These calculated values have been blurred a little, so none is exact

approximate HSE06 gives an empty Si lattice site and an extra O atom between lattice sites side by side in beta-Si3N4 [P63/m] (remark: v_Si–O_i(+2) can rearrange into a lower defect; v_Si–O_i can rearrange into a lower defect) a E(+3/+2) − E_VBM of 0.49 eV.
approximate HSE06 predicts that a complex of a S_Ge substitution and Si on the Ge site in Ge-I has a E(+2/+1) − E_VBM of -0.19 eV.
approximate HSE06 predicts that substitutional As on the Si site and a single B atom replacing C on neighbouring sites in 4H-SiC has a thermodynamic charge transition level (+1/0) from the valence band of 0.24 eV.
approximate HSE06 predicts that the F_O-La_Zr pair in HfZrO4 [Pc] (an ordered alloy) has a (+1/0) level measured from the valence band maximum of 0.99 eV.